Within ML-r²SCAN shifted to the HSE06 gap + spin-orbit coupling, TlCs5Br6 [C2/m] is found to have a direct absorption coefficient at 589 nm of 0.0 per μm.

Within ML-r2SCAN, Ni9Ga8ScMg6 [P-6m2] is found to have a F_vib(50 K) of 34.3 meV/atom.

Within ML-r2SCAN, ZnSnC6N6 [Fm-3m] (at 300 K) is found to have a thermal diffusivity of the lattice of 1.11 mm²/s.

Au10Sn6In4Sc5Ba5 [P4/mmm] was studied in ML-r²SCAN+rVV10, where its hyperbolic window width equals 0.000 eV.

CaRu2Au3 [Cmcm] was studied in ML-r2SCAN, where its colour parameter L* equals 80.5.

Within ML-r²SCAN+U shifted to the HSE06 gap, RhMgAgF6 [P312] is found to have a νd of 26.0.

Within ML-r2SCAN, Y3Au4Ga2 [C2/m] is found to have a small-sphere absorption in water over the 400–700 nm range of 24.7 μm²/μm³.

NbZrB2 [Amm2] was studied in ML-r2SCAN, where its D(EF) with spin-orbit interaction equals 0.380 per eV per atom.

Within ML-r2SCAN, RhPtF6 [P-1] is found to have a F_vib(200 K) of 42.6 meV/atom.

Cu2LaSb2 [P4/nmm] was studied in ML-r2SCAN, where its Pugh ratio (K/G) equals 2.92.

SnSc4P [P4/mmm] was studied in ML-r2SCAN, where its elastic constant C33 equals 152 GPa.

Sc4B3W9C5 [C2/m] was studied in ML-r2SCAN, where its elastic constant C33 equals 440 GPa.